Estimates, from a fitted model

For each compound: ML-estimated bandgap [eV]; ML-estimated modulus of rigidity [GPa]; ML-estimated bulk modulus [gigapascals]; ML-estimated temperature of fusion [kelvins]
ordered CdSn₀.₅Ge₀.₅Sb₂: 0.16 20.2 52 710
Zn₄K₁₀Si₄S₁₇: 3.9 11.6 25 1100
CsGdHgS3 (Cmcm): 3.2 17.3 32 1300
Ga₁.₁₄Fe₀.₈₆O₃: 2.4 83 210 1800
Bi₄Fe₂ZnMnS₁₁: 0.9 23.2 47 1100
In2FeS3.5Se0.5: 1.3 22.6 53 1300
Mg₃Bi₁.₈₂Sb₀.₁₈: 0.16 13.8 40 1100
MoP₂S₇: 1.5 12.7 18 840
AlAs₀.₉Sb₀.₁: 1.9 41.0 73 1700
LaNdSiS₅: 2.8 30.2 64 1600
Ba₃P₃Br₀.₀₈Cl₀.₉₂O₁₀: 6.9 28.9 62 1600
CrGeO₅Tb: 3.0 83 170 2100
LuMn₂H₇Pd: 1.6 37.9 73 1000
Al₀.₉₉B₂Er₀.₀₁O₆Yb: 3.8 94 170 1800
Rb₀.₈Na₁.₂Hg₃Ge₂S₈: 2.6 13.0 27 900
ZnTi₂V₂O₁₀: 2.5 50 120 1500
CuGa0.94In0.06Se2: 1.6 28.9 66 1300
BeGeAs₂: 1.4 55 78 1400
CdCaSiS₄: 3.6 22.3 47 1300
V₄YbSe₈: 0.17 35.5 77 1500
K₂P₂S₁₁Ta₂: 2.2 10.9 19 990
Cu0.15Bi2Te0.3Se2.7: 0.54 18.9 39 940
ScLiRb₂S₃: 3.2 14.5 28 1200
Rb₀.₁Na₀.₉CrTe₂: 0.61 21.4 36 1200
BaZr₀.₉₉₉₉In₀.₀₀₀₁O₃: 4.9 101 160 3000
SiSeI: 2.6 7.4 14 650
PReS4: 1.8 17.0 24 950
CuI₂S₆: 1.8 8.3 14 530
CuSe₀.₀₂S₀.₉₈O₄: 2.9 34.6 60 950
Br₀.₀₅Cl₀.₉₅: 3.1 3.92 6.8 190
Cs₄Ag₉Al₄S₁₂: 2.8 12.8 33 1100
Sn₂CdNa₂O₆: 3.4 48.9 110 1500